Calculated results with some random noise added

## GeO2, F_i in the +1 charge state, rutile
approximate r2SCAN results
diffusion barrier (along [1 -1 0]): 1.51 eV

## Al2O3, mobile interstitial Mo in charge state +3, corundum, unpaired electrons: 3
approximate HSE06 results
remark: 1 of the search's elastic bands or relaxations gave no result, which could hide a lower path
energy barrier for diffusion (excluding formation) (along [0 0 1]): 3.53 eV

## polar orthorhombic HfO2, mobile interstitial Mn with charge +3, unpaired electrons: 4
approximate r2SCAN results
remark: r2SCAN's barrier changed by +0.44 eV from the smaller supercell to the larger, so it may not be converged in the cell's size
migration barrier (along [0 0 1]): 1.88 eV

## TaC [Fm-3m], rhenium hopping via vacancies, rock-salt, on Ta's site, paired with a vacancy of Ta
approximate r2SCAN results
remark: The lowest form has the vacancy as far from the guest as the definition allows, so they may repel, and be kept together only by the definition
energy barrier for diffusion (excluding formation) (in all three dimensions): 4.16 eV

## Ir [Fm-3m], Cr_Ir bound to a nearest-neighbour Ir vacancy, fcc
approximate r2SCAN results
migration barrier (in all three dimensions): 2.34 eV

## SiGe, ordered as zinc blende (the real alloy is random), interstitial Pt atom in the 0 charge state
approximate HSE06 results
energy barrier for diffusion (excluding formation) (in all three dimensions): 0.47 eV

## Sc2O3 [Ia-3], interstitial Ag atoms in charge state +1, bixbyite
approximate r2SCAN results
migration barrier (in all three dimensions): 1.65 eV

## MgO [Fm-3m], Be hopping via vacancies, rock-salt, on Mg's site, paired with a vacancy of Mg, charge -2
approximate r2SCAN results
diffusion barrier (in all three dimensions): 2 eV

## In2O3 [Ia-3], W interstitial with charge +4, bixbyite
approximate HSE06 results
remark: In r2SCAN a form with the displaced host atom further from the guest, or the host further rearranged, lies up to 1.2 eV below the lowest compact form; If the spin changes on the way, to 2 unpaired electrons, the barrier in r2SCAN could be as low as 1.58 eV; If the spin changes on the way, to 2 unpaired electrons, the barrier in HSE06 could be as low as 1.50 eV
hopping barrier for long-range diffusion (in all three dimensions): 2.7 eV

## La2O3 [P-3m1], interstitially diffusing Au, q = +1, hexagonal
approximate r2SCAN results
kinetic barrier to long-range diffusion (within the (0 0 1) plane): 0.48 eV

## SiC, interstitial Ge carrying total charge +4, 3C
approximate r2SCAN results
migration energy (in all three dimensions): 3.76 eV

## Y3Al5O12, interstitial Si carrying total charge +2, garnet
approximate r2SCAN results
remark: 1 of the search's elastic bands or relaxations gave no result, which could hide a lower path; In r2SCAN a form with the displaced host atom further from the guest, or the host further rearranged, lies up to 0.4 eV below the lowest compact form
migration barrier (in all three dimensions): 1.19 eV